Predictions of a model fitted to DFT for known or invented materials (not simulated directly).

crystal, space group, case, theory, defect formation energy [eV]
IrNi2, I4_1/amd, "V(Ir)^0, Ir-rich", ML-r2SCAN, 1.45
LuNi3, P-4m2, "V(Ni)^0, Ni-rich", ML-r2SCAN, 0.82
BaTlS, C2/m, "V(S)^0, S-rich", ML-r2SCAN, 4.03
RuSn4, I41/acd, "neutral Sn vacancy, Sn-rich", ML-r2SCAN, 1.35
Ag2MgGeS4, Pc, "neutral S vacancy, S-rich", ML-r2SCAN, 2.11
La2ZrTe, R-3m, "V(Te)^0, Te-rich", ML-r2SCAN+rVV10, 4.40
dysprosium titanate, P-1, "V(O)^0, O-rich", ML-r2SCAN, 5.92
KCaMoReO8, P2/c, "V(Mo)^0, Mo-rich", ML-r2SCAN, 11.97
Mg11Zn6Sn6Pt11, Amm2, "V(Pt)^0, Pt-rich", ML-PBEsol, 0.71
Pb4Bi2Se7, R-3m, "V(Se)^0, Se-rich", ML-r2SCAN, 1.98
Sr2ZnO3, Immm, "V(Sr)^0, Sr-rich", ML-r2SCAN, 7.35
Nb2PtB2, P4/mbm, "V(B)^0, B-rich", ML-r2SCAN, 1.46